Neural-network predictions

Formula, Symmetry, Method, Fermi-level density of states [per eV per atom]
strontium rhodium gold carbide (Sr2RhAuC), "P4/mmm, tetragonal", ML-r2SCAN meta-GGA, 0.333